Surrogate-model predictions

Compound, Theory, Remark, Work of separation [J/m²]
tetragonal TaRu (101)/cubic BP (100) interface, ML-predicted r²SCAN+rVV10, this method failed a lab check: work of separation, 4.18
tetragonal CoPt (100)/hexagonal GaN (112̄0) interface, ML-predicted r²SCAN+rVV10, this method failed a lab check: work of separation, 2.38
cubic YMg (100)/cubic RbCaF₃ (100) interface, ML-predicted r²SCAN+rVV10, this method failed a lab check: work of separation, 0.79
cubic Li (100)/rhombohedral PtCoO₂ (0001) interface, ML-predicted r²SCAN+rVV10, -, 4.79
Cu(111) on K-ended KMgF3(001) (cubic perovskite structure), ML-predicted r²SCAN+rVV10, this method failed a lab check: a work of adhesion's change between two substrates, 0.29
P63mc Ru7B3(0001) on Fm-3m Rh2P(111), ML-predicted r²SCAN+rVV10, -, 3.72
Ce (001)/Ti-terminated Ti₅Si₃ (0001), ML-predicted r²SCAN+rVV10, "this method has passed no lab check, and failed one on pairs that react", 2.71
cubic LuMg (110)/trigonal Ta₂C (101̄0) interface, ML-predicted r²SCAN+rVV10, -, 4.25
orthorhombic Cr₃C (011)/hexagonal Co (101̄0) interface, ML-predicted r²SCAN+rVV10, -, 5.07
orthorhombic NdScO₃ (100)/tetragonal Ga₂AsP (112) [zincblende (110)] interface, ML-predicted r²SCAN+rVV10, -, 1.45
hexagonal Ni₃N (0001)/cubic HfIr₃ (110) interface, ML-predicted r²SCAN+rVV10, -, 4.82
P63/mmc C(0001) on P4/nmm PrOI(001), ML-predicted r²SCAN+rVV10, this method failed a lab check: work of separation, 0.25
rhombohedral Sb (011̄5)/tetragonal CaMoO₄ (112) interface, ML-predicted r²SCAN+rVV10, this method failed a lab check: work of separation, 0.33
P63/mmc Zn(10-10) on P21/m ZrTe3(001), ML-predicted r²SCAN+rVV10, -, 0.59
tetragonal AuBr (001)/rhombohedral LaAlO₃ (101̄4) interface, ML-predicted r²SCAN+rVV10, -, 0.29
cubic Mo₃Ge (100)/hexagonal YCu₅ (101̄0) interface, ML-predicted r²SCAN+rVV10, -, 3.38
tetragonal Nb₃B₂ (111)/orthorhombic YGe (001) interface, ML-predicted r²SCAN+rVV10, -, 2.83
cubic Na (111)/hexagonal Ta₂AlC (0001) interface, ML-predicted r²SCAN+rVV10, -, 1.46
monoclinic NbTe₂ (201̄)/hexagonal SrIn₂P₂ (0001) interface, ML-predicted r²SCAN+rVV10, this method failed a lab check: work of separation, 1.03
P4/mmm NbIr(100) on I-4 ZnIn2Se4(100), ML-predicted r²SCAN+rVV10, this method failed a lab check: work of separation, 2.15
cubic HgF₂ (111)/tetragonal BiOBr (001) interface, ML-predicted r²SCAN+rVV10, -, 0.29
tetragonal Ta₃B₂ (110)/hexagonal YCo₅ (0001) interface, ML-predicted r²SCAN+rVV10, -, 4.74
hexagonal Ho (101̄0)/cubic HfW₂ (111) interface, ML-predicted r²SCAN+rVV10, -, 3.96
R-3 Mo3Te4(01-12) on Pmn21 AgCd2GaS4(100), ML-predicted r²SCAN+rVV10, this method failed a lab check: work of separation, 0.37